Crystal	Functional	Remark	Material density [g/cm3]
non-crystalline Zr0.43Ta0.36Ti0.21O2.18	ML-r2SCAN+rVV10	a learned potential made the glass	6.18